Machine-learning estimates, not calculations

[estimated r²SCAN+rVV10] P4/mbm V3B2(100) on Ibam SiSe2(110) (remark: this method failed a lab check: work of separation): ideal work of separation (W_sep) = 2.1 J m⁻²
[estimated r²SCAN+rVV10] cubic BaNbO3(110) on top of tetragonal CuInSe2(103) (remark: this method failed a lab check: work of separation): ideal work of separation (W_sep) = 1.14 J m⁻²
[estimated r²SCAN+rVV10] cubic Th(111) on top of hexagonal Ti2AlN(0001): ideal work of separation (W_sep) = 3.23 J m⁻²
[estimated r²SCAN+rVV10] Pnma MgB4(101) on P63/mmc Na3As(0001): ideal work of separation (W_sep) = 1.15 J m⁻²
[estimated r²SCAN+rVV10] P63/mmc VP(10-10) on P63/mmc C(0001): ideal work of separation (W_sep) = 0.36 J m⁻²
[estimated r²SCAN+rVV10] trigonal Nd2O3(0001) on top of rhombohedral ScCl3(0001): ideal work of separation (W_sep) = 0.28 J m⁻²
[estimated r²SCAN+rVV10] orthorhombic TiSi(110) on top of tetragonal AgAlTe2(110) (remark: this method failed a lab check: work of separation): ideal work of separation (W_sep) = 1.01 J m⁻²
[estimated r²SCAN+rVV10] La(111) in contact with Ta-terminated tungsten carbide-structured TaN(0001) (remark: this method has passed no lab check, and failed one on pairs that react): separation work = 3.14 J m⁻²
[estimated r²SCAN+rVV10] trigonal Ti2O(01-11) on top of cubic TiN(100): ideal work of separation (W_sep) = 2.2 J m⁻²
[estimated r²SCAN+rVV10] hexagonal MoS2(0001) on top of orthorhombic CoAsS(010): ideal work of separation (W_sep) = 0.32 J m⁻²
[estimated r²SCAN+rVV10] P63/mcm Y5Si3(10-10) on F-43m ZrCoBi(110) (remark: this method failed a lab check: work of separation): ideal work of separation (W_sep) = 2.44 J m⁻²
[estimated r²SCAN+rVV10] orthorhombic BaAg2(011) on top of tetragonal Nb3Si2(111): ideal work of separation (W_sep) = 1.79 J m⁻²
[estimated r²SCAN+rVV10] cubic ScB12(100) on top of cubic VIr3(100): ideal work of separation (W_sep) = 6.01 J m⁻²
[estimated r²SCAN+rVV10] Fd-3m ZrW2(110) on F-43m GaP(100) (remark: this method failed a lab check: work of separation): ideal work of separation (W_sep) = 4.49 J m⁻²
[estimated r²SCAN+rVV10] cubic LaRh2(111) on top of orthorhombic Cu3Sn(100): ideal work of separation (W_sep) = 2.61 J m⁻²
[estimated r²SCAN+rVV10] tetragonal Ba3SiO5(001) on top of tetragonal HfO2(001): ideal work of separation (W_sep) = 1.38 J m⁻²